Calculated results with some random noise added

According to approximate DFT (r2SCAN), interstitial Ta diffusion in orthorhombic YF₃ (5+ charge state) (remark: The lowest form's or the saddle's largest moves, in the smaller cell and then in HSE06, add up to over 0.8 Å, so HSE06's value is less sure) has a barrier to migration in the [0 1 0] direction of 1.73 eV.

According to approximate hybrid DFT (HSE06), a N vacancy defect complexed with a Cd substitutional on Ga in hexagonal GaN has an E_bind for Cd_Ga[0] + Vac_N[2+] -> (Cd_Ga-Vac_N)[2+] (isolated defects minus complex) of 2.22 eV.

According to approximate hybrid DFT (HSE06), the Li interstitial complexed with a substitutional Au dopant in diamond cubic Si in Fd3̄m, no. 227 has an E_bind for Au_Si[−] + Liᵢ[+] -> (Au_Si-Liᵢ)[0] (isolated defects minus complex) of 0.66 eV.

At the approximate hybrid DFT (HSE06) level, a Si substitutional on Ga complexed with an Al substitutional on Ga in indium gallium zinc oxide (InGaZnO₄) in P2/m, no. 10 (ordered alloy phase) shows an E_bind for neutral pair from neutral constituents (isolated defects minus complex) of -0.24 eV.

At the approximate hybrid DFT (HSE06) level, a Cl substitutional on O in baddeleyite (ZrO₂) (remark: the host may rearrange around Cl_O(+3)) shows a transition level ε(3+/+) measured from the VBM of -0.1 eV.

At the approximate hybrid DFT (HSE06) level, Si on Al's site next to Zr on Al's site in wurtzite AlN in P63mc shows a transition level ε(+/0) measured from the VBM of 4.61 eV.

According to approximate hybrid DFT (HSE06), a Ge vacancy defect complexed with a B substitutional on Ge in zinc-blende SiGe in F4̄3m, no. 216 (ordered alloy phase) (remark: B_Ge–v_Ge(-2) can rearrange into a lower defect; v_Ge(-1) can rearrange into a lower defect) has an E_bind for B_Ge[−] + Vac_Ge[−] -> (B_Ge-Vac_Ge)[2−] (isolated defects minus complex) of -0.15 eV.

According to approximate hybrid DFT (HSE06), a Mg substitutional on Al complexed with a Mg substitutional on Al in α-Al₂O₃ has a transition level ε(0/−) measured down from the CBM of 7.28 eV.

According to approximate hybrid DFT (HSE06), a Sn substitutional on Ga complexed with a Se substitutional on As in ZB GaAs has an E_bind for n-type limit, EF = Ec (isolated defects minus complex) of 0.04 eV.

At the approximate hybrid DFT (HSE06) level, interstitial Ni diffusion in zinc-blende CdTe (neutral charge state) (remark: The lowest form's or the saddle's largest moves, in the smaller cell and then in HSE06, add up to over 0.8 Å, so HSE06's value is less sure) shows an energy barrier for three-dimensional migration of 0.58 eV.

According to approximate hybrid DFT (HSE06), a S vacancy defect complexed with a Re substitutional on Mo in molybdenite (MoS₂) in P6₃/mmc, no. 194 (remark: the donor level of Re_Mo is probably too deep) has an E_bind for Re_Mo[+] + Vac_S[−] -> (Re_Mo-Vac_S)[0] (isolated defects minus complex) of 0.7 eV.

According to approximate hybrid DFT (HSE06), the F interstitial complexed with a native C interstitial in 4H-SiC has a transition level ε(2−/3−) measured from the VBM of 2.76 eV.

According to approximate hybrid DFT (HSE06), the H interstitial complexed with an O vacancy defect in hafnium zirconium oxide (HfZrO₄) in Pc, no. 7 (ordered alloy phase) (remark: the atom fills the vacancy) has an E_bind for neutral pair from neutral constituents (isolated defects minus complex) of 2.89 eV.

At the approximate hybrid DFT (HSE06) level, a Be substitutional on In complexed with a Be substitutional on In in ZB InP (remark: the host may rearrange around Be_In–Be_In(0)) shows an E_bind for Be_In[−] + Be_In[−] + 2 h⁺ -> (Be_In-Be_In)[0] (isolated defects minus complex) of 0.38 eV.

At the approximate hybrid DFT (HSE06) level, C on O's site next to Sr on Hf's site in monoclinic HfO2 in P21/c shows an E_bind for C_O[0] + Sr_Hf[2−] -> (C_O-Sr_Hf)[2−] (isolated defects minus complex) of 0.25 eV.

According to approximate hybrid DFT (HSE06), interstitial Pt diffusion in fluorite-type CaF₂ (2+ charge state) has an energy barrier for three-dimensional migration of 2.25 eV.

According to approximate hybrid DFT (HSE06), interstitial Ta diffusion in zircon-type ZrSiO₄ (2+ charge state, unpaired electrons: 1) has a barrier to migration in the [0 0 1] direction of 0.61 eV.

According to approximate hybrid DFT (HSE06), a Si vacancy defect complexed with a Zr substitutional on Si in low quartz (SiO₂) (remark: Zr_Si–v_Si can rearrange into a lower defect) has an E_bind for neutral pair from neutral constituents (isolated defects minus complex) of 2.71 eV.

According to approximate hybrid DFT (HSE06), a Si antisite on the N site complexed with a P substitutional on Si in β-Si₃N₄ (remark: P_Si–Si_N(0) can rearrange into a lower defect; P_Si–Si_N(-1) can rearrange into a lower defect; P_Si–Si_N can rearrange into a lower defect) has a transition level ε(0/−) measured from the VBM of 2.6 eV.

At the approximate hybrid DFT (HSE06) level, a native C interstitial complexed with a substitutional S dopant in C in Fd3̄m, no. 227 (remark: the host may rearrange around S_C–C_i(0)) shows a transition level ε(+/0) measured from the VBM of 1.14 eV.

According to approximate hybrid DFT (HSE06), an O vacancy defect complexed with a N substitutional on O in cuprite Cu₂O (remark: at or just beyond a band edge in HSE06) has a transition level ε(+/0) measured down from the CBM of 2.14 eV.

According to approximate DFT (r2SCAN), Pt-vacancy-assisted migration of Pt-site Re in fcc Pt has an energy barrier for three-dimensional migration of 2.81 eV.

According to approximate hybrid DFT (HSE06), a Ti substitutional on Ga complexed with a N substitutional on O in beta-Ga₂O₃ has an E_bind for EF = Ev + Eg/2 (isolated defects minus complex) of -0.01 eV.

At the approximate hybrid DFT (HSE06) level, a Sc substitutional on Mg complexed with a Sc substitutional on Mg in rock-salt MgO shows an E_bind for Sc_Mg[0] + Sc_Mg[0] -> (Sc_Mg-Sc_Mg)[0] (isolated defects minus complex) of 0.62 eV.

At the approximate hybrid DFT (HSE06) level, a N vacancy defect complexed with a C substitutional on N in BN in F4̄3m, no. 216 (remark: C_N–v_N can rearrange into a lower defect; v_N can rearrange into a lower defect) shows an E_bind for C_N[−] + Vac_N[+] -> (C_N-Vac_N)[0] (isolated defects minus complex) of 1.28 eV.

According to approximate hybrid DFT (HSE06), N on O's site next to interstitial H in alpha-quartz GeO2 in P3121 has an E_bind for N_O[−] + Hᵢ[+] -> (N_O-Hᵢ)[0] (isolated defects minus complex) of 2.41 eV.

At the approximate hybrid DFT (HSE06) level, a Zn substitutional on Sn complexed with a Sb substitutional on Sn in rutile SnO₂ in P4₂/mnm, no. 136 shows an E_bind for EF = Ev + Eg/2 (isolated defects minus complex) of 0.82 eV.

According to approximate DFT (r2SCAN), interstitial Ga diffusion in zircon-type HfSiO₄ (3+ charge state) has a barrier to migration in the [0 0 1] direction of 0.14 eV.

According to approximate hybrid DFT (HSE06), a Na substitutional on Sr complexed with an Al substitutional on Ti in tetragonal TiSrO₃ in I4/mcm, no. 140 (remark: sensitive to the host's soft mode; the perfect host can distort, which the reference lacks; the host may rearrange around Al_Ti–Na_Sr(0)) has an E_bind for Al_Ti[+] + Na_Sr[−] -> (Al_Ti-Na_Sr)[0] (isolated defects minus complex) of 0.47 eV.

At the approximate hybrid DFT (HSE06) level, the H interstitial complexed with a Mo substitutional on In in cubic In₂O₃ shows an E_bind for Mo_In[3+] + Hᵢ[+] -> (Mo_In-Hᵢ)[4+] (isolated defects minus complex) of -1.09 eV.

According to approximate hybrid DFT (HSE06), a La vacancy defect complexed with a Sr substitutional on La in rhombohedral perovskite AlLaO₃ (remark: Sr_La–v_La(-2) has rearranged away from the named sites; the host may rearrange around Sr_La–v_La(-2)) has an E_bind for Sr_La[−] + Vac_La[−] -> (Sr_La-Vac_La)[2−] (isolated defects minus complex) of 0.18 eV.